Machine-learning estimates, not calculations

We ran ML-predicted r2SCAN+rVV10 on P6/mmm NbAu2(10-10) on Im-3m Cs(100) and found that its work of separation (WoS) is 1.41 J/m2. We ran ML-predicted r2SCAN+rVV10 on Fm-3m ErSb(100) on P-62m CaAgAs(10-10) (remark: this method failed a lab check: work of separation) and found that its work of separation (WoS) is 1.28 J/m2. When a film of AgMg(110) on CaMoO4(112) is calculated with ML-predicted r2SCAN+rVV10 (remark: this method failed a lab check: a work of adhesion's change between two substrates), the interfacial cleavage energy is 0.79 J/m2. We ran ML-predicted r2SCAN+rVV10 on Pnma SrHfO3(010) on Fd-3m ZnFe2O4(100) and found that its work of separation (WoS) is 2.16 J/m2. When P-3m1 CaMg2Bi2(0001) on R-3 CaSnO3(0001) is calculated with ML-predicted r2SCAN+rVV10, the work of separation (WoS) is 1 J/m2. We ran ML-predicted r2SCAN+rVV10 on Pnma IrGe(001) on Fm-3m PtSn2(111) and found that its work of separation (WoS) is 1.76 J/m2. We ran ML-predicted r2SCAN+rVV10 on Pa-3 PdAs2(100) on I4/mmm Cs2HgO2(001) (remark: this method failed a lab check: work of separation) and found that its work of separation (WoS) is 0.35 J/m2. We ran ML-predicted r2SCAN+rVV10 on P6_3/mmc Be(0001) on P6/mmm MgB2(10-10) and found that its work of separation (WoS) is 3.39 J/m2. We ran ML-predicted r2SCAN+rVV10 on a film of Pd(111) on Sr-terminated SrHfO3(010) (remark: this method failed a lab check: a work of adhesion's change between two substrates) and found that its interfacial cleavage energy is 1.18 J/m2. When P6_3mc AlN(11-20) on R3c BiAlO3(11-20) is calculated with ML-predicted r2SCAN+rVV10, the work of separation (WoS) is 2.43 J/m2. When P6/mmm ThIr5(0001) on Pm-3m PdCu3(110) is calculated with ML-predicted r2SCAN+rVV10, the work of separation (WoS) is 4.11 J/m2. We ran ML-predicted r2SCAN+rVV10 on a film of Ta(110) on MoSi2(110) (remark: this method has passed no lab check, and failed one on pairs that react) and found that its interfacial cleavage energy is 4.73 J/m2. When Fm-3m ZrB12(111) on Fm-3m Ir(111) is calculated with ML-predicted r2SCAN+rVV10, the work of separation (WoS) is 5.7 J/m2. We ran ML-predicted r2SCAN+rVV10 on I4/mmm Ba2SnO4(001) on F-43m AlP(110) and found that its work of separation (WoS) is 0.8 J/m2. When P6/mmm YSi2(10-10) on Fd-3m SrPd2(111) is calculated with ML-predicted r2SCAN+rVV10, the work of separation (WoS) is 2.43 J/m2. When Pnma FeB(110) on Fm-3m TiC(100) is calculated with ML-predicted r2SCAN+rVV10, the work of separation (WoS) is 3.15 J/m2.